# Neural-network predictions for materials that may not exist (not simulated directly)

When a neutral boron monovacancy in Mg<sub>2</sub>In<sub>5</sub>GeB<sub>2</sub> in #127 (B-rich limit) is calculated with ML-DFT-r2SCAN, the formation energy of the unrelaxed defect is 0.70 eV.
When a neutral sulfur monovacancy in AgMg<sub>2</sub>AlS<sub>4</sub> in #121 (S-rich limit) is calculated with ML-DFT-r2SCAN, the formation energy of the unrelaxed defect is 4.72 eV.
We ran ML-DFT-r2SCAN on a neutral yttrium monovacancy in sodium yttrium oxide in #166 (Y-rich limit) and found that its formation energy of the unrelaxed defect is 15.3 eV.
We ran ML-DFT-r2SCAN on a neutral nitrogen monovacancy in Y<sub>8</sub>Ga<sub>21</sub>Mo<sub>2</sub>N<sub>31</sub> in #221 (N-rich limit) and found that its formation energy of the unrelaxed defect is 1.56 eV.
We ran ML-DFT-r2SCAN on a neutral Rh vacancy in ThRh3B2 in P6/mmm (Rh-rich) and found that its formation energy of the unrelaxed defect is 2.98 eV.
When a neutral aluminum monovacancy in Sc<sub>2</sub>CuAl<sub>4</sub> in #63 (Al-rich limit) is calculated with ML-DFT-r2SCAN, the formation energy of the unrelaxed defect is 1.78 eV.
We ran ML-DFT-r2SCAN on a neutral zirconium monovacancy in Zr<sub>3</sub>Zn<sub>3</sub>N in #227 (Zr-rich limit) and found that its formation energy of the unrelaxed defect is 3.51 eV.
We ran ML-DFT-r2SCAN on a neutral zinc monovacancy in Sc<sub>4</sub>CoZn in #15 (Zn-rich limit) and found that its formation energy of the unrelaxed defect is 1.80 eV.
We ran ML-DFT-r2SCAN on a neutral magnesium monovacancy in Mg<sub>3</sub>MoN<sub>4</sub> in #31 (Mg-rich limit) and found that its formation energy of the unrelaxed defect is 7.4 eV.
We ran ML-DFT-r2SCAN on a neutral copper monovacancy in Na<sub>9</sub>Cu<sub>2</sub>Zn<sub>4</sub>O<sub>14</sub> in #12 (Cu-rich limit) and found that its formation energy of the unrelaxed defect is 5.8 eV.
When a neutral rhodium monovacancy in Ca<sub>3</sub>Ga<sub>2</sub>Rh<sub>4</sub> in #12 (Rh-rich limit) is calculated with ML-DFT-r2SCAN, the formation energy of the unrelaxed defect is 1.43 eV.
When a neutral oxygen monovacancy in olivine-type calcium orthogermanate (O-rich limit) is calculated with ML-DFT-r2SCAN, the formation energy of the unrelaxed defect is 4.98 eV.
We ran ML-DFT-r2SCAN on a neutral rhodium monovacancy in Mg<sub>4</sub>Rh<sub>7</sub>C<sub>7</sub> in #129 (Rh-rich limit) and found that its formation energy of the unrelaxed defect is 2.61 eV.
When a neutral Se vacancy in BiBaOSe in P4/nmm (Se-rich) is calculated with ML-DFT-r2SCAN, the formation energy of the unrelaxed defect is 2.65 eV.
When a neutral vanadium monovacancy in NV<sub>2</sub>Ru in #71 (V-rich limit) is calculated with ML-DFT-r2SCAN, the formation energy of the unrelaxed defect is 3.30 eV.
When a neutral barium monovacancy in SrPt<sub>5</sub>Ba<sub>2</sub> in #139 (Ba-rich limit) is calculated with ML-DFT-r2SCAN, the formation energy of the unrelaxed defect is 3.79 eV.
We ran ML-DFT-r2SCAN on a neutral Ba vacancy in Ba2RaIrO6 in C2/m (Ba-rich) and found that its formation energy of the unrelaxed defect is 8.7 eV.
We ran ML-DFT-r2SCAN on a neutral Eu vacancy in EuAg5 in P6/mmm (Eu-rich) and found that its formation energy of the unrelaxed defect is 2.71 eV.
When a neutral gallium monovacancy in Ga<sub>6</sub>AlSn in #123 (Ga-rich limit) is calculated with ML-DFT-r2SCAN, the formation energy of the unrelaxed defect is 0.396 eV.
We ran ML-DFT-r2SCAN on a neutral titanium monovacancy in Sr<sub>8</sub>Hf<sub>10</sub>TiGe<sub>5</sub>O<sub>40</sub> in #4 (Ti-rich limit) and found that its formation energy of the unrelaxed defect is 17.3 eV.
We ran ML-r2SCAN+rVV10 on a neutral tellurium monovacancy in ScSb<sub>7</sub>Te<sub>12</sub> in #12 (Te-rich limit) and found that its formation energy of the unrelaxed defect is 1.93 eV.
We ran ML-DFT-r2SCAN on a neutral indium monovacancy in BaCaRhIn<sub>3</sub> in #51 (In-rich limit) and found that its formation energy of the unrelaxed defect is 1.79 eV.
When a neutral boron monovacancy in Mg<sub>3</sub>MoB<sub>8</sub> in #191 (B-rich limit) is calculated with ML-DFT-r2SCAN, the formation energy of the unrelaxed defect is 2.75 eV.
When a neutral bismuth monovacancy in Bi<sub>2</sub>ZnS<sub>4</sub> in #166 (Bi-rich limit) is calculated with ML-r2SCAN+rVV10, the formation energy of the unrelaxed defect is 4.42 eV.